Crystal  Space group  Method  Specific heat at constant volume at 298 K [J/g·K]
Cs₂FeMnF₆  No. 139  ML-r2SCAN+U  0.467
Na₂NiP₂O₇  No. 15  ML-r2SCAN meta-GGA  0.728